Crystal & Symmetry & Functional & Plasma frequency [eV] \\
\hline
Ti3Cu2 & I4/mmm & ML-DFT-r2SCAN & 3.3 \\
BaSrCa$_{14}$ & #38 & ML-DFT-r2SCAN & 2.1 \\